Approximate values from a learned model for possibly hypothetical materials:

Calculations on the La-Y-Ag compound La<sub>2</sub>YAg<sub>9</sub> (space group P4/mmm) with ML-r²SCAN yield a daylight transmittance of a 10 nm film of 37.8 %. With ML-r²SCAN, we obtain for Sr2NiPdCu2Al2 (space group P-4m2) a daylight transmittance of a 10 nm film of 42.2 %.